Neural-network predictions for real and hypothetical materials (not calculations).

We ran ML-r²SCAN+rVV10 with HSE06 band edges on CuPd(110) on CaO(001) and found that its n-type Schottky barrier is 3.01 eV.
We ran ML-r²SCAN+rVV10 with HSE06 band edges on Os(0001) on AlF3(01−12) and found that its n-type Schottky barrier is 2.42 eV.
We ran ML-r²SCAN+rVV10 with HSE06 band edges on Cu(111) on Li2O(111) and found that its n-type Schottky barrier is 5.14 eV.
When Pt3Sn(111) on Li2CO3(001) (zabuyelite structure) is calculated with ML-r²SCAN+rVV10 with HSE06 band edges, the n-type Schottky barrier is 4.47 eV.